Estimated by a model fitted to DFT

[ML-r²SCAN+rVV10] Pmmn Cu3Sn(100) on R-3m Ba2PCl(0001) (remark: this method failed a lab check: work of separation): work of separation = 0.5 J m⁻²
[ML-r²SCAN+rVV10] film of L10 MnPt(001) on tetragonal Co2B(101): work of separation = 4 J m⁻²
[ML-r²SCAN+rVV10] C2/c Pd5B2(100) on P63/mmc Mg(10-10): work of separation = 3 J m⁻²
[ML-r²SCAN+rVV10] film of tetragonal SnF4(001) on rhombohedral Ba2PCl(10-14): work of separation = 0.6 J m⁻²
[ML-r²SCAN+rVV10] film of trigonal Co2AlSi2(11-20) on orthorhombic KO(110) (remark: this method failed a lab check: work of separation): work of separation = 1.2 J m⁻²
[ML-r²SCAN+rVV10] film of tetragonal Ta4N5(001) on tetragonal Zr2Si(001): work of separation = 4 J m⁻²
[ML-r²SCAN+rVV10] Pm-3m FeRh(110) on Fm-3m Pt(110): work of separation = 4.6 J m⁻²
[ML-r²SCAN+rVV10] P63/mmc Ti2AlC(0001) on Pnma CoB(110): work of separation = 5.4 J m⁻²